{"formula": "LiF (110) covered by Fe (110)", "xc": "ML-r²SCAN+rVV10 with HSE06 band edges", "Schottky barrier to the conduction band [eV]": 5.52}
{"formula": "Ru(0001) on Ca-ended CaTiO3(010) (orthorhombic perovskite structure)", "xc": "ML-r²SCAN+rVV10 with HSE06 band edges", "Schottky barrier to the conduction band [eV]": 1.05}